Machine-learning estimates, not calculations

TiSi2(001) (Cmcm) on LaLuO3(100) (Pnma)
functional: ML-estimated r2SCAN+rVV10
remark: this method failed a lab check: work of separation
work of separation: 1.65 J/m²